indium tellurium zirconium oxide glass (In0.5Te0.44Zr0.06O1.75) was studied in ML-r2SCAN+rVV10 (remark: a learned potential made the glass), where its mean bond distance equals 2.088 Å.

Within ML-DFT (r2SCAN), orthorhombic Cs3(B12H12)I (space group C2221) is found to have a mass density of 2.66 g/cc.

Within ML-r2SCAN+rVV10 shifted to the HSE06 gap, triclinic C12H10BrCuZn6 (space group P-1) is found to have a static electronic birefringence of 0.159.

Within ML-DFT (r2SCAN), La4YAl4In6Pd9 (space group R-3) is found to have a R(450 nm) of 45.7 %.

Within ML-DFT (r2SCAN), tetragonal La6ScTa6Ga4Ge3 (space group P4/mmm) is found to have a cell volume per atom of 23.6 Å^3/atom.

monoclinic NiCo3S4 (space group C2/m) was studied in ML-r2SCAN+rVV10, where its mass density equals 5.46 g/cc.

Within ML-DFT (r2SCAN), tetragonal NbTi15 (space group I41/a) is found to have a R(633 nm) of 55.9 %.

LaIr2 (space group Fd-3m) was studied in ML-DFT (r2SCAN), where its wavelength of the dip in R(λ) equals 462 nm.

Within ML-DFT (r2SCAN), monoclinic Sr3Ga4Al4 (space group C2/m) is found to have an elastic constant C11 of 96 GPa.

Within ML-DFT (r2SCAN), tetragonal Y2Pt3RuSi4 (space group P-4m2) is found to have an imaginary part of the interband dielectric function at 1.5 eV of 20.3.

Within ML-DFT (r2SCAN), tetragonal Ba2LaNi2AsO8 (space group P4/mmm) is found to have a Debye temperature θD of 501 K.

Within ML-DFT (r2SCAN), La2CuSbSe5 (space group Ima2) is found to have an electron effective mass for density of states calculations of 1.47 m0.